Approximate values: calculated results with some random noise added.

The table lists the approximate r²SCAN segregation energy (from the interior of Si) for a substitutional Sn impurity (Ge or Si site) at the Si0.75Ge0.25-on-Si(110) interface (sheet concentration of 1.19×10¹⁴ atoms/cm²) (remark: the alloy is an ordered stand-in) as about 0.02 eV.
When Na_i diffusion in yttrium(III) oxide (Ia-3, bixbyite, +1 charge state) is treated with approximate r²SCAN, the migration barrier (in all three dimensions) is about 1.1 eV.
If approximate HSE is used for P migration by the vacancy mechanism in AlAs (F-43m, zinc-blende, on As's site, paired with a vacancy of As, charge -1), the resulting migration barrier (in all three dimensions) is about 2.40 eV.
Here the segregation energy (from the interior of InP) for Sc replacing Ga or In at the interface of In0.5Ga0.5As grown on InP(001) (sheet concentration of 1.43×10¹⁴ atoms/cm²) is given by approximate HSE as 0.0 eV.
With the approximate r2SCAN+rVV10 with HSE06 band edges functional, the electron barrier from the lower sheet into the upper for BN on In2Se3-oct works out to 4.04 eV.
We report the approximate r2SCAN+rVV10 with HSE06 band edges valence offset (film less substrate) for the rhombohedral Al2O3(0001)/tetragonal LaOF(101) heterointerface as 0.12 eV.
If you need the binding energy (positive if they attract) (between neutral defects) for carbon on the nitrogen site paired with beryllium on the boron site (CN–BeB) in hexagonal boron nitride, approximate HSE gives 0.96 eV.
The short answer is that the approximate r2SCAN+rVV10 unrelaxed work of separation for 1L h-BN contacted by NbSe2 is 0.2 J/m².
When the Cu Σ3(112) GB with S (site 1) and O (site 2) interstitials plus substitutional O (small-volume site) is treated with approximate r2SCAN (Ansatz, relaxing), the segregation energy per defect is -0.41 eV.
The approximate r2SCAN+rVV10 with HSE06 band edges result for the conduction offset (film less substrate) of the hexagonal SrIn2P2(0001)/cubic BAs(111)B heterointerface is -0.23 eV.
Approximate HSE binding energy (positive if they attract) (Fermi level at mid-gap) for tungsten on the hafnium site paired with lanthanum on the hafnium site (WHf–LaHf) in monoclinic hafnium dioxide (P21/c): 0.56 eV.
Evaluating the binding energy (positive if they attract) (between neutral defects) for N on S's site next to a vacancy of S in 2H-WS2 (P63/mmc) with approximate HSE gives about 0.39 eV.
The approximate r2SCAN+rVV10 with HSE06 band edges number for the hole barrier of a cubic YbHg(110)/tetragonal AlInP2(100) [zincblende (110)] Schottky contact (remark: this method failed a lab check: a barrier's change between two metals on one substrate) is about 1.24 eV.
Within the approximate HSE approximation, the binding energy (positive if they attract) (Fermi level at mid-gap) for oxygen on the nitrogen site paired with a boron-on-nitrogen antisite defect (ON–BN) in h-boron nitride (P63/mmc) takes the value about 0.6 eV.
If you need the binding energy (positive if they attract) (between neutral defects) for a nitrogen interstitial paired with bismuth on a lattice site (N_i–Bi_Si) in diamond cubic silicon, approximate HSE gives 1.1 eV.
